Estimated by a model fitted to DFT

Task: estimate the ML-HSE06 result for the Ge-Mn pair (Ge_Si–Mnᵢ) in silicon-I.
Answer: E_b (E_F at the VBM, > 0 is attractive) -0.01 eV

Task: estimate the ML-HSE06 result for the In-La pair (In_Al–La_Al) in α-alumina.
Answer: E_b (In_Al⁰ + La_Al²⁺ -> (In_Al-La_Al)²⁺, > 0 is attractive) 0.21 eV

Q: What does ML-HSE06 give for the Hf-La pair (Hf_Ga–La_Ga) in zinc-blende gallium arsenide (F4̄3m, no. 216)?
A: The E_b (E_F at the VBM, > 0 is attractive) is 0.05 eV.

Task: estimate the ML-HSE06 result for Bi on C's site next to interstitial Cl in 4H-SiC (P63mc).
Answer: E_b (Bi_C¹⁺ + Clᵢ¹⁻ -> (Bi_C-Clᵢ)⁰, > 0 is attractive) 0.99 eV